Surrogate-model predictions

| formula | theory | remark | result |
|---|---|---|---|
| hexagonal BN(0001) covered by cubic Ge(100) | surrogate r²SCAN+rVV10 | - | interface separation energy 0.3 J m⁻² |
| tetragonal Ti5Si4(100) covered by tetragonal TaAs(101) | surrogate r²SCAN+rVV10 | - | interface separation energy 3.5 J m⁻² |
| orthorhombic Ni2Si(100) covered by hexagonal Tc(0001) | surrogate r²SCAN+rVV10 | - | interface separation energy 4.3 J m⁻² |
| orthorhombic GdAlO3(100) covered by orthorhombic Fe3C(010) | surrogate r²SCAN+rVV10 | this method failed a lab check: work of separation | interface separation energy 2.1 J m⁻² |
| R-3 ZnSnF6(01-12) on P42/nmc ZrO2(100) | surrogate r²SCAN+rVV10 | - | interface separation energy 0.8 J m⁻² |
| cubic Al(110) covered by cubic Nb3Au(110) | surrogate r²SCAN+rVV10 | - | interface separation energy 3.9 J m⁻² |
| cubic Ca2Nb2O7(110) covered by orthorhombic Ca2Si(011) | surrogate r²SCAN+rVV10 | - | interface separation energy 1.2 J m⁻² |
| Pm-3m TbZn(100) on Fm-3m CsF(100) | surrogate r²SCAN+rVV10 | this method failed a lab check: work of separation | interface separation energy 0.6 J m⁻² |
| Fe(110) bonded to ZnF2(100) | surrogate r²SCAN+rVV10 | this method has passed no lab check, and failed one on pairs that react | work of interfacial separation per unit area 1.3 J m⁻² |
| trigonal Ag2F(01-11) covered by cubic PdCu3(110) | surrogate r²SCAN+rVV10 | - | interface separation energy 2 J m⁻² |
| cubic Ca3PN(110) covered by cubic Rh(100) | surrogate r²SCAN+rVV10 | this method failed a lab check: work of separation | interface separation energy 1.6 J m⁻² |
| InSe(0001) (P63/mmc) covered by cubic Pb(100) | surrogate r²SCAN+rVV10 | this method failed a lab check: work of separation | interface separation energy 0.4 J m⁻² |
| orthorhombic Nb3B4(001) covered by tetragonal Pt2Si(100) | surrogate r²SCAN+rVV10 | - | interface separation energy 3.9 J m⁻² |
| Im-3m Na(110) on R-3m SrZrN2(10-14) | surrogate r²SCAN+rVV10 | this method failed a lab check: work of separation | interface separation energy 0.5 J m⁻² |
| hexagonal InN(0001)A covered by rhombohedral RbLaS2(0001) | surrogate r²SCAN+rVV10 | - | interface separation energy 0.3 J m⁻² |
| tetragonal ZnGa2Te4(001) covered by tetragonal NbP(001) | surrogate r²SCAN+rVV10 | this method failed a lab check: work of separation | interface separation energy 2.5 J m⁻² |